* In0.8125Ga0.1875As/Al0.4375Ga0.5625As0.5625P0.4375 on InAs(001): ML-HSE06+SOC (remark: this method failed a lab check) barrier height for electrons going from In₀.₈₁₂₅Ga₀.₁₈₇₅As to Al₀.₄₃₇₅Ga₀.₅₆₂₅As₀.₅₆₂₅P₀.₄₃₇₅ 0.61 eV
* interface of In₀.₁₂₅Ga₀.₈₇₅As₀.₁₈₇₅Sb₀.₈₁₂₅ with InAsSb (Sb content 25%), coherently strained to (001)-oriented AlSb: ML-HSE06+SOC (remark: this method failed a lab check) barrier height for electrons going from In₀.₁₂₅Ga₀.₈₇₅As₀.₁₈₇₅Sb₀.₈₁₂₅ to InAs₀.₇₅Sb₀.₂₅ -0.50 eV
* interface of AlGaAs (Al content 12.5%) with Al₀.₈₇₅Ga₀.₁₂₅As₀.₇₅Sb₀.₂₅, coherently strained to (001)-oriented In₀.₂₅Al₀.₇₅As: ML-HSE06+SOC (remark: this method failed a lab check) barrier height for electrons going from Al₀.₁₂₅Ga₀.₈₇₅As to Al₀.₈₇₅Ga₀.₁₂₅As₀.₇₅Sb₀.₂₅ 0.32 eV
* interface of MgSTe (Te content 12.5%) with ZnMgS (Zn content 12.5%), coherently strained to (001)-oriented MgS: ML-HSE06+SOC (remark: this method failed a lab check) barrier height for electrons going from MgS₀.₈₇₅Te₀.₁₂₅ to Zn₀.₁₂₅Mg₀.₈₇₅S -0.04 eV
* interface of In₀.₁₈₇₅Al₀.₈₁₂₅As₀.₁₂₅P₀.₈₇₅ with HgMgS (Hg content 25%), coherently strained to (110)-oriented GaAs: ML-HSE06+SOC (remark: this method failed a lab check) barrier height for electrons going from In₀.₁₈₇₅Al₀.₈₁₂₅As₀.₁₂₅P₀.₈₇₅ to Hg₀.₂₅Mg₀.₇₅S -0.37 eV
* interface of Zn₀.₀₆₂₅Cd₀.₉₃₇₅S₀.₇₅Se₀.₂₅ with CdS₀.₅Se₀.₄₃₇₅Te₀.₀₆₂₅, coherently strained to (110)-oriented InP: ML-HSE06+SOC (remark: this method failed a lab check) barrier height for electrons going from Zn₀.₀₆₂₅Cd₀.₉₃₇₅S₀.₇₅Se₀.₂₅ to CdS₀.₅Se₀.₄₃₇₅Te₀.₀₆₂₅ -0.02 eV
* interface of In₀.₀₆₂₅Al₀.₁₂₅Ga₀.₈₁₂₅N with InAlN (In content 31.25%), coherently strained to (0001)-oriented AlN: ML-HSE06+SOC (remark: this method failed a lab check) barrier height for electrons going from In₀.₀₆₂₅Al₀.₁₂₅Ga₀.₈₁₂₅N to In₀.₃₁₂₅Al₀.₆₈₇₅N -0.25 eV
* In0.375Ga0.625As0.8125P0.1875/Al0.125Ga0.875As on InP(001): ML-HSE06+SOC (remark: this method failed a lab check) barrier height for electrons going from In₀.₃₇₅Ga₀.₆₂₅As₀.₈₁₂₅P₀.₁₈₇₅ to Al₀.₁₂₅Ga₀.₈₇₅As 0.21 eV